ML estimates (not calculations).

Within ML-r²SCAN, Si–Y–O–N glass (28.2 at.% Si, 9.9 at.% Y, 43.3 at.% O and 18.6 at.% N) (remark: a learned potential made the glass) is found to have a ΔE_form of -2.52 eV atom⁻¹.
Within an ML model of a learned potential, amorphous Ta36Ti33Si31 oxide is found to have a volumetric mass density of 4.52 g/cm³.
ScTi4Al5 (P4/mmm) was studied in ML-r²SCAN, where its bulk modulus B_0 equals 106 GPa.
Within ML-r²SCAN+D4, the (100) face of ScAl3Mo4S12 (P21/c) is found to have a surface energy per unit area of 0.54 J/m².
the interface between Nb3Rh and In2AsP (001) was studied in ML-r²SCAN with HSE06 band edges (remark: this method failed a lab check), where its Φ_Bn equals -0.02 eV.
The (011) face of Tb3PSe2 (Immm) was studied in an ML model of the study of adsorption in HSE06 (starting from r²SCAN's structures), where its DFT-HSE06 adsorption energy of atomic nitrogen equals -0.16 eV.
The (10-10) face of CaCoOSe (P63mc) was studied in ML-r²SCAN+rVV10, where its E_vac − E_VBM equals 4.89 eV.
The I_Te defect in InTe (R-3m) was studied in ML-HSE06 (remark: further charges may be stable), where its (+/0) level relative to the valence band maximum equals 0.85 eV.
The (001) surface of Ti3Cu4 (I4/mmm) was studied in ML-r²SCAN, where its WF equals 4.61 eV.
The (103) surface of Y6Au5Ga (Immm) was studied in ML-RPBE, where its E_ads of OH (RPBE) equals -1.93 eV.
Cu3Au (111) deposited on Al2O3 (01−12) (corundum structure) was studied in ML-r²SCAN+rVV10 (remark: this method failed a lab check), where its work of separation equals 1.07 J/m².
Within ML-r²SCAN, HfRh7As2 (P4/mmm) is found to have a plasma frequency ω_p of 4.08 eV.
Within ML-r²SCAN, MgPt2CO2 (Pnma) is found to have a bulk modulus B_0 of 171 GPa.
a GaN channel with a Si2Nb2O9 dielectric was studied in ML-r²SCAN with hybrid band edges (remark: a learned potential made the glass; this method failed a lab check), where its conduction band lineup (insulator measured from the semiconductor) equals 1.34 eV.
an Ir3W/ZrO2 stack was studied in ML-r²SCAN (remark: a learned potential made the glass; this method failed a lab check), where its gate electrode EWF equals 4.62 eV.
BaBiAgSe3 (P21/m) was studied in ML-r²SCAN+rVV10, where its effective mass of holes equals 1.21 m_e.
Within ML-r²SCAN, columbite-type CdV2O6 is found to have an effective mass of holes of 3.3 m_e.
Within ML-r²SCAN, Sc6Ir5Cu (P-6m2) is found to have a predicted bandgap of 0.00 eV.
AsSe glass (atomic ratio As:Se = 18:82) was studied in ML-r²SCAN with HSE06's shift (remark: a learned potential made the glass; this method failed a lab check), where its predicted optical band gap (Tauc) equals 1.49 eV.
Within ML-r²SCAN with HSE06 band edges, the interface between NiB and In2AsP (001) (remark: this method failed a lab check) is found to have a Φ_Bn of -0.02 eV.
the interface between Zr2Pd and β-Ga2O3 (001) was studied in ML-r²SCAN with HSE06 band edges (remark: this method failed a lab check), where its Φ_Bn equals -0.06 eV.
Within an ML model of the study of adsorption in HSE06 (starting from r²SCAN+rVV10's structures), the (101) face of GePd (P4/mmm) is found to have a DFT-HSE06 adsorption energy of atomic sulfur of -0.49 eV.
Within ML-r²SCAN+rVV10, with HSE06's ε∞, Ac4Zn2SeO11 (C2/m) is found to have a static relative permittivity of 23.5.
The (11-20) face of Hf6IrSb2 (P-62m) was studied in ML-r²SCAN, where its OH adsorption energy (r2SCAN) equals -2.88 eV.